Values estimated by a neural network for materials that may not exist (not simulated directly):

When La₃ZnN₂ (space group #59) is calculated with ML-r2SCAN+rVV10, the C13 is 47 GPa. We ran ML-DFT (r2SCAN) on MgTeO₄ (space group #65) and found that its C13 is 96 GPa. When Sr2La4Sb3N2 (space group I4/mmm) is calculated with ML-r2SCAN+rVV10, the C13 is 28 GPa. When BaCuSc2 (space group Cmcm) is calculated with ML-DFT (r2SCAN), the C13 is 22 GPa. When EuNiN (space group P42/mmc) is calculated with ML-DFT (r2SCAN), the C13 is 69 GPa. When BaCaInSiAs (space group #127) is calculated with ML-r2SCAN+rVV10, the C13 is 24 GPa. We ran ML-DFT (r2SCAN) on Y2BiRuO8 (space group Cmc21) and found that its C13 is 99 GPa. When MgFe3Cu8Ag4 (space group P4mm) is calculated with ML-DFT (r2SCAN), the C13 is 111 GPa.